All values below are estimates from a machine-learned model of what the named method would give, not calculations or measurements. Some random noise has been added.

This section concerns the nearest-neighbour configuration of the Al interstitial and interstitial B in zinc-blende CdTe, whose neutral-pair binding energy in estimated HSE06 is 2.20 eV.
The estimated r2SCAN data give the segregation energy for an extra Na atom between lattice sites at the Si(001) face beneath a layer of ScSb (remark: an idealized interface) as -1.36 eV.
At the estimated HSE06 level, the total binding energy (energy released on assembling the neutral cluster from isolated neutral defects) for the Si3ZnV complex in germanium is 1.56 eV.
What does estimated HSE06 give for the interstitial detachment energy (cost of moving the added interstitial far from the cluster, all species neutral) of Si (Fd-3m) containing interstitial S attached to a vacant site bordered by two Ga in substitutional positions? 5.7 eV.
Modelling an interstitial W atom and a single Hf atom replacing Si side by side in SiGe (F-43m) with estimated HSE06, one finds that the neutral binding energy (referenced to the two isolated neutral defects, positive if pairing is favoured) is about 0.9 eV.
Evaluating the interfacial work of separation (both surfaces relaxed, impurity retained by the one that binds it more strongly) for the CuZn(110)/wurtzite-type GaN(10-10) interface after the addition of N at a dose of 9.1e14 cm^-2 (remark: this method failed its lab check) with estimated r2SCAN+rVV10 gives 1.1 J/m2.
Question: For a vacancy on the Sb sublattice and the N_Sb substitutional defect in adjacent positions in the zinc-blende GaSb lattice, what is the neutral-state binding energy in estimated HSE06? Answer: 0.4 eV.
In this work, the interface segregation energy for substitutional N on the Si site at the interface of Sr on Si(110) (remark: an idealized interface) at the estimated r2SCAN level is -3.6 eV.
The estimated HSE06 prediction for the defect binding energy (pair and separate parts all uncharged, positive means bound) of the nearest-neighbour pair of an extra Cu atom between lattice sites and the Cr_Ge substitutional defect in germanium is 1.6 eV.
The entry for the first-neighbour pair formed by Al at a site normally held by Si and one Sb atom in place of a host Ge atom in SiGe, ordered as zinc blende (the real alloy is random) (remark: all defects neutral) records the estimated HSE06 binding energy as 1.97 eV.
Question: For the P_O substitutional defect immediately neighbouring one Be atom in place of a host Cu atom in cuprite Cu2O (remark: all defects neutral), what is the pair binding energy in estimated HSE06? Answer: about 0.9 eV.
